Machine-learning estimates, not calculations

| Formula | Functional | Ideal work of separation [J/m^2] |
|---|---|---|
| tetragonal NbP(001) grown on cubic Li(110) | ML-predicted r²SCAN+rVV10 | 2.14 |